Machine-learning estimates, not calculations

crystal & case & method & result \\
\hline
α-quartz SiO2 & interstitial Fe atom directly beside one Cu atom in an interstitial position & surrogate HSE06 & charge-conserving binding energy for Cu_i(+1) + Fe_i(+2) → Cu_i–Fe_i(+3) -1.52 eV \\
α-Al2O3 & nearest-neighbour configuration of a single Si atom replacing Al and a single Nb atom replacing Al & ML-HSE06 & binding energy (positive if they attract) (Nb_Al(+1) + Si_Al(+1) → Nb_Al–Si_Al(+2)) -0.28 eV \\